Surrogate-model predictions

compound, symmetry, system, method, remark, result
4H-SiC, P63mc, Zn substituting for C with Ti at a site normally held by Si as its nearest neighbour, surrogate HSE06, shallow levels aren't counted, transition level below conduction band (0/-1) 1.82 eV
β-Ga2O3, -, Si on O's site next to interstitial Na, ML-HSE06, shallow levels aren't counted, E(+5/+3) − E_VBM 1.78 eV
La2O3, P-3m1, "Nb_La–V_La complex with charge -3, hexagonal", ML-estimated r2SCAN, -, migration barrier 2.15 eV
zinc-blende CdTe, -, Sn on Cd moving with a neighbouring V_Cd in charge state 0, ML-estimated r2SCAN, -, long-range migration barrier 1.77 eV